Machine-learning estimates, not calculations

ML-estimated HSE06 run on bulk 2H-WS2, Ca_W substitutional defect adjacent to F at a site normally held by S finished: neutral complex dissociation energy = 2.54 eV